Estimates for ideal, clean interfaces

formula & functional & work of separation [J/m²] \\
\hline
Fm-3m Al(110) on I4/mmm TiGa3(112) & ML-predicted r2SCAN+rVV10 & 1.92 \\